# A fitted model's guesses (not calculations)

Calculations on amorphous Lu2O3-doped GeO2 (9.3 mol% Lu2O3) with ML-r2SCAN+rVV10 (remark: a learned potential made the glass) yield an energy of formation of -2.0 eV atom⁻¹. Calculations on amorphous Ni41Hf32Si27 oxide with ML-r2SCAN+rVV10 (remark: a learned potential made the glass) yield an energy of formation of -2.9 eV atom⁻¹.